Surrogate-model predictions:

- Ga2LaAs3 (Cmc21, no. 36): ML-r2SCAN+rVV10 ΔEf -0.77 eV atom⁻¹
- GaK3Te3 (P21/c, no. 14): ML-r2SCAN and r2SCAN+rVV10 ε(0) 8.1
- Co2MgCs6H14 (P4/mmm, no. 123): ML-HSE ΔEf -0.22 eV atom⁻¹
- SiTe2(0001) on top of Si2N2O(110): ML-r2SCAN+rVV10 with HSE06 band edges (remark: this method failed a lab check) φBn 4.62 eV
- ZrCu5/O-terminated diamond(100) contact: ML-r2SCAN with HSE06 band edges (remark: this method failed a lab check) φBn 3.58 eV
- Ba6AsSe3S2 (P1, no. 1): ML-r²SCAN ΔEf -2.14 eV atom⁻¹
- ZnAl2TeS6 (C2/c): ML-r²SCAN hole effective mass 1.52 m_e
- a-Hf-Si-Nb-Sr-O (cation ratio Hf:Si:Nb:Sr = 50:22:17:11): ML-r2SCAN+rVV10 (remark: a learned potential made the glass) modulus of elasticity 98 GPa
- ScInNaSbO6 (Pc, no. 7): ML-r²SCAN lattice contribution to the thermal conductivity at 300 K (directional average, single isotope per element, r2SCAN + BTE) 4.2 W/m-K
- BeNi12B3 (Pm, no. 6): ML-GGA-PBEsol estimated band gap 0.00 eV
- zirconium-aluminum-silicon metallic glass (71 at.% Zr, 10 at.% Al and 19 at.% Si): ML-r²SCAN (remark: a learned potential made the glass) per-atom formation energy -0.37 eV atom⁻¹
- SiTe3 (P21/m, no. 11), (001) facet: ML-r2SCAN+D4 work function φ 4.75 eV